thallium in contact with c-BN(110) by ML-DFT (r2SCAN) => interface energy 3.5 J/m²
rhodium(111) [Fm-3m]/lanthanum oxide (0001) [P-3m1] by ML-r²SCAN+rVV10 with HSE06 band edges (remark: this method failed a lab check) => electron barrier 2.6 eV
CaMg3Se4 in P-3m1, (0001) surface by ML-DFT (r2SCAN) => surface energy 0.4 J/m2
B2ORu in P42/mbc, (110) slab by ML-RPBE => adsorption energy of C by RPBE 2.9 eV
Sb4Te3S3 in Cm, (100) surface by ML-r²SCAN+rVV10 => surface energy 0.2 J/m2
β-AlInxGa1−xO3 (x = 0.25)/β-Al0.5In0.25Ga1.25O3 heterojunction, coherently strained to (010)-oriented β-Al0.25Ga1.75O3 by an ML model of a dielectric-dependent hybrid + SOC (remark: this method failed a lab check) => hole barrier from the first layer into the second -0.2 eV
Ge2NiSn4Y in R-3m by ML-DFT (r2SCAN) => shear modulus 31 GPa
As18Ta11 in I-42d by ML-DFT (r2SCAN) => plasma frequency 1.9 eV
Co4O11Sr4 in Pnnm by ML-r²SCAN+U => hole mass 5 m_e
amorphous La-Ti-Al-O (cation ratio La:Ti:Al = 80:13:7) by ML-DFT (r2SCAN) (remark: a learned potential made the glass) => static dielectric constant 25
AlHfNb3Sn6V6 in P6/mmm, (10-11) slab by ML-DFT (r2SCAN) => surface energy 1.7 J/m2
GeIn14Mg9S32 in P1, vacancy on the In sublattice (V_In) by ML-r²SCAN with HSE06 band edges (remark: further charges may be stable) => transition level above valence band (+1/0) 1.1 eV